ML-r2SCAN gives Ni9Cu2Y15Ge27 (space group P4/mmm) a room-temperature resistivity of 59 μΩ-cm.

ML-HSE06 gives YCsGeBr6 (space group P312) an electronic contribution to the dielectric constant of 3.20.

ML-r2SCAN+rVV10 predicts that the SnF4 homobilayer (remark: this method failed a lab check) has an ideal work of separation of 0.472 J/m2.

ML-r2SCAN+D3 predicts that amorphous Ge30Se37Te33 (remark: a learned potential made the glass) has a predicted band gap Eg excluding band-tail states of 1.20 eV.

ML-r2SCAN with HSE06 band edges predicts that La substituting for Ba (LaBa) in Y2BaSi2O7F2 (space group P-1) (optimal growth conditions for forming the defect) (remark: further charges may be stable) has a defect formation energy with EF halfway between the VBM and CBM of -0.62 eV.

ML-r2SCAN predicts that the (241) face of Ti7Ga2Bi3AsPd5 (space group Cmm2) has a r²SCAN ΔE_ads(O) of -2.44 eV.

ML-r2SCAN gives largely disordered La3Mo on amorphous Al2O3 (remark: a learned potential made the glass) a work of separation with slabs frozen at the interface geometry of 3.60 J/m2.

ML-r2SCAN with HSE06 band edges gives La substituting for Sn (LaSn) in tin(II) oxysulfate (space group P-421c) (optimal growth conditions for forming the defect) (remark: further charges may be stable) a defect formation energy with EF halfway between the VBM and CBM of 1.85 eV.

ML-r2SCAN+U predicts that Ni7O10 (space group P2/m) has a bulk modulus B0 of 140 GPa.

ML-r2SCAN predicts that the (110) face of WYN3 (space group P21/m) has an ionisation energy of 5.34 eV.

ML-r2SCAN predicts that Ru3ScY2 (space group Cmmm) has a plasma frequency of 6.30 eV.

ML-r2SCAN gives Li4Ba5GeH2O10 (space group I-4) an electron effective mass m* of 1.01 m_e.

ML-r2SCAN gives the oxygen–selenium anti-site defect pair in Mg2SeO (space group R-3m) (charge: 0) a close anti-site pair energy of 2.46 eV.

ML-r2SCAN+rVV10 predicts that RbBi(C2O4)2·5H2O (space group Fdd2) has an electron effective mass m* of 8.4 m_e.

ML-r2SCAN predicts that the (021) face of Sn2Zn6Ge (space group Pmn21) has a WF of 4.35 eV.

ML-r2SCAN with HSE06 band edges gives P substituting for Si (PSi) in Be7SiN6 (space group R-3m) (remark: further charges may be stable) an E(+/0) - E_VBM of 3.53 eV.